Rough figures, taken from calculations and perturbed at random

{"compound": "4H-SiC", "system": "single C vacancy as a nearest neighbour of a single Al atom replacing Si", "method": "approximate HSE06", "position of the +1/0 level above the VBM [eV]": 2.44}
{"compound": "diamond (C)", "system": "complex of germanium on the carbon site and the carbon vacancy", "method": "approximate HSE06", "transition level above valence band (0/-1) [eV]": 1.63}
{"compound": "bulk 2H-WSe2", "system": "Re on W's site next to a vacancy of W", "method": "approximate HSE06", "remark": "at or just beyond a band edge in HSE06", "E(+1/0) − E_VBM [eV]": -0.03}
{"compound": "rutile SnO2", "system": "Ga-on-Sn substitution in the first coordination shell of one Ga atom in place of a host Sn atom", "method": "approximate HSE06", "transition level above valence band (0/-1) [eV]": 0.57}